Machine-learning estimates for possibly hypothetical materials.

When Sr₂CuTeO₆ [P1̄] is calculated with ML-r2SCAN+U, the estimated band gap is 2.0 eV.

When a neutral lead vacancy (V_Pb) in Co₂CdPb [Fm3̄m] (μ_Pb at the Pb-rich limit) is calculated with ML-DFT-r2SCAN, the formation energy is 0.7 eV.

We ran ML-r2SCAN+U on AgMn(PO₄)₂ [C2/m] and found that its hole mass is 2.5 m_e.

We ran ML-DFT-r2SCAN on MgNbCrRu [P3] and found that its plasma frequency is 1.8 eV.

We ran ML-r2SCAN with HSE06's shift on amorphous SrO₀.₅₈N₀.₂₈ (remark: a learned potential made the glass; this method failed a lab check) and found that its estimated Tauc gap is 2.3 eV.

When a NiSi₂(111) contact to ML MoS₂ is calculated with ML-r2SCAN+rVV10, the unrelaxed work of separation is 0.4 J/m².

We ran ML-r2SCAN+rVV10 on Ia-3 Dy2O3(110) on P4mm BaTiO3(110) (remark: this method failed a lab check) and found that its work of separation is 1.6 J/m².

We ran ML-DFT-r2SCAN on Cu and Ga on each other's sites in Na2CuGaCl7 [C2/c] (charge: 0) and found that its energy to exchange two nearby atoms is 0.6 eV.

We ran ML-DFT-r2SCAN on Ba₄Ir₆O₁₉ [I23] (remark: without LO-TO splitting) and found that its highest zone-center phonon is 701 cm⁻¹.

When NaTl₃Ce₂O₆ [C2/m] is calculated with ML-r2SCAN+rVV10, the hole mass is 1.0 m_e.

We ran ML-r2SCAN+rVV10 on amorphous Si₅Te₁₂Se₈₃ (at.%) (remark: a learned potential made the glass) and found that its density is 4.3 g/cm³.

We ran ML-r2SCAN with HSE06 band edges on FeAl/GaSb(110) (remark: this method failed a lab check) and found that its electron barrier is 0.3 eV.

We ran an ML model of a dielectric-dependent hybrid with spin–orbit coupling on LaScO₃/PbSnO₃, strained to SrTiO₃ (001) (remark: this method failed a lab check) and found that its electron barrier from the first layer into the second is -2.6 eV.

We ran ML-DFT-r2SCAN on the Ag–Mg antisite pair in EuAgMg [Pnma] (charge: 0) and found that its energy to exchange two nearby atoms is 0.5 eV.

When the Ge₂ON₂(010)/InSb(110) heterojunction is calculated with ML-r2SCAN+rVV10 with HSE06 band edges, the valence offset (film less substrate) is -2.3 eV.

We ran ML-DFT-r2SCAN on Ca3Au2Sn4 [C2/m] and found that its plasma frequency is 3.2 eV.

We ran ML-r2SCAN+rVV10 on the (100) surface of MgCN2 [I-4m2] and found that its ionization energy is 5.6 eV.

When VB₂/CdSe(0001̄) is calculated with ML-DFT-r2SCAN, the interface energy is 1.4 J/m².

When Ca(001) on top of thortveitite-structured Y₂Si₂O₇(110) is calculated with ML-r2SCAN+rVV10 (remark: this method failed a lab check), the work of separation is 0.9 J/m².

When the (100) surface of Sr3LaTi4AsO11 [P21] is calculated with ML-DFT-r2SCAN, the surface energy is 1.0 J/m².

When amorphous (Ta₂O₅)₀.₆₅(La₂O₃)₀.₁₈(Nb₂O₅)₀.₁₇ is calculated with ML-r2SCAN with HSE06's shift (remark: a learned potential made the glass; this method failed a lab check), the estimated Tauc gap is 4.6 eV.

We ran ML-DFT-HSE06 on the (11-2) surface of BaYAgS3 [P21/m] (from the bulk band edges) and found that its ionization energy is 4.9 eV.

We ran ML-DFT-r2SCAN on the amorphous SiO₂/HfO₂ interface modified by an oxide layer of 75 at.% In and 25 at.% Al on a cation basis (remark: a learned potential made the glass; this method failed a lab check; the HfO2 is largely crystalline) and found that its threshold shift is -0.10 V.

When BaTi₃V₃Sn₂O₁₈ [Pm] is calculated with ML-r2SCAN+U, the electron effective mass is 4 electron masses.